Estimates for ideal, clean interfaces

ML-r2SCAN+rVV10 run on fluorite ThO2(110) with a cubic TaN(100) overlayer (remark: this method failed a lab check: work of separation) finished: ideal work of separation = 1.4 J/m^2
ML-r2SCAN+rVV10 run on rhombohedral Sr2NBr(10-11) with a tetragonal PdHg(101) overlayer (remark: this method failed a lab check: work of separation) finished: ideal work of separation = 0.74 J/m^2
ML-r2SCAN+rVV10 run on orthorhombic AlInN2(010) [wurtzite (10-10)] with a cubic LaNi2(100) overlayer (remark: this method failed a lab check: work of separation) finished: ideal work of separation = 3.06 J/m^2
ML-r2SCAN+rVV10 run on monoclinic NbSe3(001) with a hexagonal MgB2(10-11) overlayer finished: ideal work of separation = 1.23 J/m^2
ML-r2SCAN+rVV10 run on zinc-blende BeTe(111)B with a cubic ZrRu(111) overlayer (remark: this method failed a lab check: work of separation) finished: ideal work of separation = 2.75 J/m^2
ML-r2SCAN+rVV10 run on Ir(001) in contact with Mo5Si3(101) (remark: this method has passed no lab check, and failed one on pairs that react) finished: ideal work of separation = 5.45 J/m^2
ML-r2SCAN+rVV10 run on cubic Ar(100) with a tetragonal Na2HgO2(001) overlayer finished: ideal work of separation = 0.08 J/m^2
ML-r2SCAN+rVV10 run on orthorhombic W2C(101) with a β-W(111) overlayer finished: ideal work of separation = 6.12 J/m^2
ML-r2SCAN+rVV10 run on trigonal ThCu2P2(10-11) with a wurtz-stannite Cu2ZnSiS4(010) overlayer finished: ideal work of separation = 0.7 J/m^2
ML-r2SCAN+rVV10 run on cubic NaF(100) with a cubic NbC(100) overlayer (remark: this method failed a lab check: work of separation) finished: ideal work of separation = 1.03 J/m^2
ML-r2SCAN+rVV10 run on cubic ScPt3(111) with a tetragonal Mo5Si3(101) overlayer finished: ideal work of separation = 4.16 J/m^2
ML-r2SCAN+rVV10 run on cubic Ge(110) with a rhombohedral CaPtF6(01-12) overlayer finished: ideal work of separation = 0.82 J/m^2
ML-r2SCAN+rVV10 run on cubic CoSi(111) with a hexagonal Re(0001) overlayer finished: ideal work of separation = 4.5 J/m^2
ML-r2SCAN+rVV10 run on rhombohedral InF3(01-12) with a hexagonal Cd(0001) overlayer (remark: this method failed a lab check: work of separation) finished: ideal work of separation = 0.57 J/m^2
ML-r2SCAN+rVV10 run on Ca(001) on VB(101) (CrB structure) (remark: this method has passed no lab check, and failed one on pairs that react) finished: ideal work of separation = 2.22 J/m^2
ML-r2SCAN+rVV10 run on cubic BeS(111)B with a hexagonal Cd(0001) overlayer (remark: this method failed a lab check: work of separation) finished: ideal work of separation = 0.63 J/m^2